crystal & space group & system & method & remark & result \\
\hline
glassy SnInSiO$_{x}$ (Sn:In:Si = 85:8:7) & - & - & ML-r²SCAN+rVV10 & a learned potential made the glass & Young's modulus E 121 GPa \\
MgSi$_{2}$RhN & P$\bar{6}$2m & - & ML-HSE06 & - & predicted energy band gap 0.00 eV \\
Gd$_{3}$Ru$_{2}$Ge$_{3}$ & Cmcm & - & ML-r2SCAN & - & predicted energy band gap 0.00 eV \\
Mg$_{2}$Sn$_{2}$As$_{3}$P & C2 & - & ML-r2SCAN & - & G-modulus 26.2 GPa \\
BaSrYNbO$_{6}$ & Pmm2 & - & ML-r2SCAN & - & G-modulus 77 GPa \\
Sn$_{4}$FeAu$_{2}$ & R$\bar{3}$m & - & ML-r2SCAN & - & compression modulus 76 GPa \\
TaON & P2$_{1}$/c & C substitutional on O & ML-DD-RSH-CAM & further charges may be stable & (+1/0) charge transition level above the VBM 1.86 eV \\
Mg$_{5}$Ga$_{2}$/diamond(111) contact & - & - & ML-r²SCAN with HSE06 band edges & this method failed a lab check & Φ$_{Bn}$ 4.22 eV \\
NiRh$_{2}$Zn & Fm$\bar{3}$m & - & ML-r2SCAN & - & compression modulus 212 GPa \\
Pm-3m Fe4N(111) on P63mc CuI(10-10) & - & - & ML-r²SCAN+rVV10 with HSE06 band edges & this method failed a lab check & Φ$_{Bn}$ 1.63 eV \\
ZnSnP14 & Pnma & B on P's site & ML-HSE06 & further charges may be stable & (+1/0) charge transition level above the VBM 0.30 eV \\
glassy ZrTaO$_{x}$ (Zr:Ta = 83:17) & - & - & ML-r2SCAN & a learned potential made the glass & ε(0) 23.6 \\
melt-quenched amorphous Fe–Ir–B–P (42 at.% Fe, 30 at.% Ir, 23 at.% B and 5 at.% P) & - & - & ML-r2SCAN & a learned potential made the glass & mass density ρ$_{m}$ 11.76 g/cm3 \\
AcBN$_{3}$H$_{3}$ & P6$_{3}$/m & (10$\bar{1}$0) slab & ML-r2SCAN & - & ionization potential 4.15 eV \\
Li4PdI6 & P4/mnc & (112) surface & ML-r²SCAN+rVV10 & - & surface energy 0.23 J/m2 \\
NiH$_{4}$Pt$_{3}$O$_{6}$ & P222 & - & ML-r²SCAN+U & - & electron effective mass m* 1.95 m0 \\